Estimates for ideal, clean interfaces

- P4/mmm TiAlN₂(001) [rock salt (100)]/P4̄m2 HgCdTe₂(001) [zincblende (100)] stack: ML-predicted r2SCAN+rVV10 (remark: this method failed a lab check: work of separation) ideal work of separation (W_sep) 1.09 J m-2
- P6/mmm NbB2(0001) on I4mm BaSrTi2O6(110) [perovskite (100)]: ML-predicted r2SCAN+rVV10 (remark: this method failed a lab check: work of separation) ideal work of separation (W_sep) 2.93 J m-2
- I4/m Ta4N5(100) on P4/mcc TaTe4(100): ML-predicted r2SCAN+rVV10 ideal work of separation (W_sep) 1.32 J m-2
- I4/mcm V₅Si₃(100)/Fm3̄m CdO(100) stack: ML-predicted r2SCAN+rVV10 (remark: this method failed a lab check: work of separation) ideal work of separation (W_sep) 3.7 J m-2